Compound, Symmetry, Theory, Remark, Result
amorphous W0.69Hf0.18Na0.13Ox, -, ML-r2SCAN, a learned potential made the glass, static dielectric constant 10.5
La12Ag5In, #71, ML-r2SCAN, -, predicted band gap 0.00 eV
CaSe2O5, #61, ML-r2SCAN, -, mean linear thermal expansion at 300 K 15.3 ppm/K
SrMn5Br12, #12, ML-r2SCAN+U+rVV10, -, hole mass 3.5 m_e